{"compound": "Au1 Pd5 Sc6", "space_group": "Cmmm", "method": "ML-r2SCAN", "heat of formation [eV atom⁻¹]": -0.9}
{"compound": "Ni1 O4 Rh1 Zn1", "space_group": "Imma", "method": "ML-r2SCAN", "heat of formation [eV atom⁻¹]": -1.3}